gold trifluoride (AuF<sub>3</sub>) (No. 14) / ML-r²SCAN+rVV10 / estimated smallest direct gap including spin–orbit coupling (SOC): 1.90 eV
amorphous Zn56Pb33Al11 oxide / ML-r²SCAN+rVV10 (remark: a learned potential made the glass) / average bond length: 2.105 Å